amorphous La60Si27Lu13 oxide by ML-r²SCAN+rVV10 (remark: a learned potential made the glass) -> modulus of elasticity 82 GPa
amorphous Hf21.3Y12.7Mg2.2O63.8 by ML-r²SCAN+rVV10 (remark: a learned potential made the glass) -> modulus of elasticity 135 GPa
amorphous Al35.6Si6.6Hf1.8O28N28 by ML-r²SCAN+rVV10 (remark: a learned potential made the glass) -> modulus of elasticity 196 GPa
amorphous Si23.1Zn12.3Sr3.1O61.5 by ML-r²SCAN+rVV10 (remark: a learned potential made the glass) -> modulus of elasticity 65 GPa
amorphous Zr27.4Y16.1O11.3N45.2 by ML-r²SCAN+rVV10 (remark: a learned potential made the glass) -> modulus of elasticity 131 GPa
amorphous GaSbTe (atomic ratio Ga:Sb:Te = 14:26:60) by ML-r²SCAN+rVV10 (remark: a learned potential made the glass) -> modulus of elasticity 22.2 GPa
amorphous Al49Hf46Si5 oxide by ML-r²SCAN+rVV10 (remark: a learned potential made the glass) -> modulus of elasticity 150 GPa
amorphous ZrBN (atomic ratio Zr:B:N = 4:24:72) by ML-r2SCAN (remark: a learned potential made the glass; the modulus is about 15% above a fully relaxed glass's) -> modulus of elasticity 92 GPa
amorphous GeAsSeS (atomic ratio Ge:As:Se:S = 46:12:20:22) by ML-r²SCAN+rVV10 (remark: a learned potential made the glass) -> modulus of elasticity 35.5 GPa
amorphous As56La18Co18Al8 oxide by ML-r²SCAN+rVV10 (remark: a learned potential made the glass) -> modulus of elasticity 64 GPa
amorphous Al32.6Ca9.2O58.2 by ML-r²SCAN+rVV10 (remark: a learned potential made the glass) -> modulus of elasticity 118 GPa
amorphous Y56Zr22Hf19Ta3 oxide by ML-r²SCAN+rVV10 (remark: a learned potential made the glass) -> modulus of elasticity 126 GPa
amorphous Ta82N18 by ML-r2SCAN (remark: a learned potential made the glass; the modulus is about 15% above a fully relaxed glass's) -> modulus of elasticity 190 GPa
amorphous In13.9Zn8.9Hf8.1Te7.7O61.4 by ML-r²SCAN+rVV10 (remark: a learned potential made the glass) -> modulus of elasticity 93 GPa
amorphous Al38K25Si21Sr16 oxide by ML-r²SCAN+rVV10 (remark: a learned potential made the glass) -> modulus of elasticity 57 GPa
amorphous TeSe (atomic ratio Te:Se = 19:81) by ML-r²SCAN+rVV10 (remark: a learned potential made the glass) -> modulus of elasticity 13.5 GPa
amorphous Zr41Pt40Cu10B9 by ML-r2SCAN (remark: a learned potential made the glass; the modulus is about 15% above a fully relaxed glass's) -> modulus of elasticity 106 GPa
amorphous TiAu (atomic ratio Ti:Au = 53:47) by ML-r2SCAN (remark: a learned potential made the glass; the modulus is about 15% above a fully relaxed glass's) -> modulus of elasticity 92 GPa
amorphous Si60Ti40 oxynitride with 82% N by ML-r²SCAN+rVV10 (remark: a learned potential made the glass) -> modulus of elasticity 184 GPa
amorphous Na48Hf31Al21 oxynitride with 21% N by ML-r²SCAN+rVV10 (remark: a learned potential made the glass) -> modulus of elasticity 85 GPa
amorphous SiC:H (75 at.% Si, 5 at.% C and 20 at.% H, mass density 2.526 g cm⁻³) by ML-r²SCAN+rVV10 (remark: a learned potential made the glass) -> modulus of elasticity 126 GPa
amorphous Si35.3Mg3.5O35.5N25.7 by ML-r²SCAN+rVV10 (remark: a learned potential made the glass) -> modulus of elasticity 144 GPa
amorphous Si22.6B10.4P1.7O65.2 by ML-r²SCAN+rVV10 (remark: a learned potential made the glass) -> modulus of elasticity 48.4 GPa
amorphous ZrTeSe (atomic ratio Zr:Te:Se = 32:54:14) by ML-r²SCAN+rVV10 (remark: a learned potential made the glass) -> modulus of elasticity 32.4 GPa